Machine-learning estimates, not calculations

Immm Ti3B4(001) on Pnnm In4Te3(010) by estimated r²SCAN+rVV10 (remark: this method failed a lab check: work of separation) -> ideal work of separation 1.07 J/m2
P-6m2 ZrTe(10-10) on P63/mmc Ti2InN(0001) by estimated r²SCAN+rVV10 -> ideal work of separation 2.53 J/m2
NbAu₂(10-10)/tellurium trioxide (01-12) stack by estimated r²SCAN+rVV10 (remark: this method failed a lab check: work of separation) -> ideal work of separation 7.06 J/m2
Pm-3n Nb3Pt(111) on P-3m1 CaO2H2(0001) by estimated r²SCAN+rVV10 (remark: this method failed a lab check: work of separation) -> ideal work of separation 1.22 J/m2
Cr₅B₃(001)/Zr₃Si(100) stack by estimated r²SCAN+rVV10 -> ideal work of separation 4.52 J/m2
niobium phosphide (001)/iron platinum (101) stack by estimated r²SCAN+rVV10 -> ideal work of separation 4.43 J/m2
Pd₃Sn(100)/CuAl(001) stack by estimated r²SCAN+rVV10 -> ideal work of separation 4.64 J/m2
holmium monosulfide (100)/TbMg(100) stack by estimated r²SCAN+rVV10 -> ideal work of separation 1.98 J/m2
cadmium(0001)/hafnium oxide (111) (baddeleyite type) by estimated r²SCAN+rVV10 (remark: this method failed a lab check: a work of adhesion's change between two substrates) -> ideal work of separation 0.48 J/m2
R-3m Bi(0001) on R-3c Al2O3(01-12) by estimated r²SCAN+rVV10 (remark: this method failed a lab check: work of separation) -> ideal work of separation 0.39 J/m2
trimolybdenum silicide (111)/PtIn₂(111) stack by estimated r²SCAN+rVV10 -> ideal work of separation 2.73 J/m2
TiTc(110)/palladium diarsenide (100) stack by estimated r²SCAN+rVV10 -> ideal work of separation 3.38 J/m2